CuZn (110)/KBr (001) stack | ML-r²SCAN+rVV10 with HSE06 band edges | Schottky barrier height for electrons 2.96 eV
Co (0001)/baddeleyite-type HfO₂ (111) stack | ML-r²SCAN+rVV10 with HSE06 band edges | Schottky barrier height for electrons 1.90 eV